# Estimates from a network trained on simulations for known or invented materials (not simulated directly)

When amorphous Ga26Te22S52 is calculated with ML-r²SCAN+D3 (remark: a learned potential made the glass), the formation energy is -0.41 eV/atom.

We ran ML-r²SCAN+rVV10 on a (100)-oriented surface of TlCu2AsS4 (No. 82) and found that its ionization energy is 5.05 eV.

We ran ML-r2SCAN on Sr4TeSe3 (No. 160) and found that its electronic permittivity by r2SCAN is 3.78.

When LaAlO3 (No. 161) is calculated with ML-PBE0, the electronic permittivity is 4.18.